Gd3Si5 on a GaN(10-10) substrate by ML-r²SCAN with HSE06 band edges (remark: this method failed a lab check; 4f levels left out) -> barrier height ΦBn 0.74 eV